ML estimates for real and hypothetical materials

| Compound | Space group | Case | Theory | Remark | Result |
|---|---|---|---|---|---|
| CaSn3Se3S | Pm | - | ML-r2SCAN+rVV10 and HSE06 | - | ε_s 48.9 |
| Pd3P2S8 | P-3m1 | interstitial copper | ML-hybrid DFT (HSE06) | further charges may be stable | (+/0) defect level above the top of the valence band 2.12 eV |
| PuWC2(001) | Pnma | - | ML-DFT (r2SCAN) | - | surface energy 2.14 J m-2 |
| Mg3Sb2 | I4_1/acd | magnesium-on-antimony antisite defect | ML-r2SCAN+rVV10 with HSE06 band edges | further charges may be stable | (0/-) defect level above the top of the valence band 1.07 eV |
| Cr4Sn3Ir3Rh3 | P-6m2 | - | ML-DFT (r2SCAN) | - | bulk resistivity at room temperature 74 micro-ohm cm |
| Fe | Pm-3n | dilute limit of Cu doping | ML-DFT (r2SCAN) | - | solution energy referenced to the solute's elemental chemical potential 0.54 eV |
| RuHfF8 | C2/m | - | ML-hybrid DFT (HSE06) | - | predicted energy band gap 2.88 eV |
| amorphous Hf70Pb19La11 oxide | - | - | ML-r2SCAN+rVV10 | a learned potential made the glass | formation energy per atom (E_form) -3.38 eV per atom |